Estimated by a model fitted to DFT

We ran ML-estimated r²SCAN+rVV10 on P63/mmc Mg (0001)/Pm-3n Nb3Ge (111) and found that its work of separation (WoS) is 2.09 J/m².
When Cu (001) deposited on Zr-terminated CaZrO3 (010) is calculated with ML-estimated r²SCAN+rVV10 (remark: this method failed a lab check: a work of adhesion's change between two substrates), the interfacial cleavage energy is 1.28 J/m².
When Im-3m K (110)/Fd-3m Si (111) is calculated with ML-estimated r²SCAN+rVV10 (remark: this method failed a lab check: work of separation), the work of separation (WoS) is 1.32 J/m².
We ran ML-estimated r²SCAN+rVV10 on I4/mmm WSi2(001) on P4/mmm FePt(101) and found that its work of separation (WoS) is 3.77 J/m².
We ran ML-estimated r²SCAN+rVV10 on P-6m2 LiPd (0001)/R-3m MgB9N (0001) (remark: this method failed a lab check: work of separation) and found that its work of separation (WoS) is 3.02 J/m².
When P212121 Rb2S5 (001)/Fm-3m RbBr (100) is calculated with ML-estimated r²SCAN+rVV10, the work of separation (WoS) is 0.26 J/m².
When P63/mmc Os (10-10)/Pm-3m NdCd (100) is calculated with ML-estimated r²SCAN+rVV10, the work of separation (WoS) is 3.96 J/m².
When Pbcn BiVO4 (010)/I41/a CaZnF4 (001) is calculated with ML-estimated r²SCAN+rVV10, the work of separation (WoS) is 1.09 J/m².
When P-1 HfZrO4 (101) [baddeleyite (-101)]/Fm-3m SrO (100) is calculated with ML-estimated r²SCAN+rVV10, the work of separation (WoS) is 1 J/m².
When F-43m ZnS (110)/Pm-3m TlCl (110) is calculated with ML-estimated r²SCAN+rVV10, the work of separation (WoS) is 0.64 J/m².
We ran ML-estimated r²SCAN+rVV10 on Fm-3m Pt (100)/P4/nmm NaMgAs (101) (remark: this method failed a lab check: work of separation) and found that its work of separation (WoS) is 2.03 J/m².
We ran ML-estimated r²SCAN+rVV10 on Cmcm ZrSi (010)/P21/c Ca3WO6 (010) (remark: this method failed a lab check: work of separation) and found that its work of separation (WoS) is 1.41 J/m².